| Compound | Symmetry | Case | Functional | Result |
|---|---|---|---|---|
| tetragonal Hf1 Ru3 Ti1 Zr1 | P4mm | (110) face | an ML model of the study of adsorption in HSE06 (starting from r2SCAN+rVV10's structures) | DFT-HSE06 adsorption energy of atomic hydrogen -1.18 eV |
| Sr3VSb3 | Cmme | (011) surface | ML-r²SCAN | surface energy per unit area 0.55 J m-2 |